Estimated by a model fitted to DFT

compound & space group & system & functional & remark & result \\
\hline
hafnon (HfSiO4) & - & Al_Si-F_i pair & ML-estimated HSE06 & - & complex binding energy for total charge 0 1.35 eV \\
α-Al2O3 & R-3c & substitutional P on the O site paired with Ti substituting for Al at nearest-neighbour distance & ML-predicted HSE06 & shallow levels aren't counted & energy of the +5/+4 transition above the valence band top 0.3 eV \\
baddeleyite-type hafnium oxide & - & Cu interstitial next to the vanadium interstitial & estimated HSE06 & shallow levels aren't counted & acceptor ionization energy (-/0) 4.93 eV \\
zinc-blende GaAs & F-43m & Se_As-V_Ga pair & surrogate HSE06 & shallow levels aren't counted & 0/-1 charge-state transition energy above the VBM 0.23 eV \\